Rough figures, taken from calculations and perturbed at random

{"formula": "monoclinic HfO2", "case": "interstitial nitrogen beside a fluorine atom occupying an oxygen site", "xc": "approximate HSE06", "remark": "F_O–N_i can rearrange into a lower defect; N_i can rearrange into a lower defect", "energy released by the reaction F_O(+1) + N_i(+2) → F_O–N_i(+3) [eV]": -0.21}
{"formula": "β-Ga2O3", "sg": "C2/m", "case": "complex of Al substituting for Ga and a C atom occupying an O site", "xc": "approximate HSE06", "energy of the -1/-2 transition above the valence band top [eV]": 4.1}
{"formula": "silicon", "case": "Pt on Si's site next to interstitial H", "xc": "approximate HSE06", "transition level above valence band (0/-1) [eV]": 1.21}
{"formula": "monoclinic ZrO2", "sg": "P21/c", "case": "N on O's site next to a vacancy of O", "xc": "approximate HSE06", "binding energy, neutral complex from neutral partners [eV]": 2.6}
{"formula": "Al2O3", "case": "diffusing F interstitials in the +1 charge state, corundum", "xc": "approximate HSE06", "remark": "At the highest saddle the closed shell isn't the lowest electronic state", "energy barrier for diffusion (excluding formation) (within the (0 0 1) plane) [eV]": 2.51}
{"formula": "wurtzite AlN", "case": "Ga_Al-Zn_Al pair", "xc": "approximate HSE06", "binding energy (positive if they attract) (between neutral defects) [eV]": 0.17}
{"formula": "4H-SiC", "case": "Mg substituting for Si next to Mg at a Si site", "xc": "approximate HSE06", "remark": "Mg_Si–Mg_Si can rearrange into a lower defect", "location of ε(0/-1) above the valence band edge [eV]": 0.52}
{"formula": "Hf0.5Zr0.5O2 in hafnia's polar orthorhombic form, with Hf and Zr in alternate (001) planes", "case": "yttrium replacing a hafnium atom paired with a missing oxygen atom", "xc": "approximate HSE06", "binding energy of the neutral pair [eV]": 4.17}
{"formula": "InGaZnO4", "sg": "P2/m", "case": "one Sn atom in place of a host Ga atom directly beside an empty In lattice site, an ordered alloy", "xc": "approximate HSE06", "remark": "Sn_Ga–v_In(-2) can rearrange into a lower defect; Sn_Ga–v_In can rearrange into a lower defect", "binding energy (positive if they attract) (Sn_Ga(+1) + v_In(-3) → Sn_Ga–v_In(-2)) [eV]": 0.98}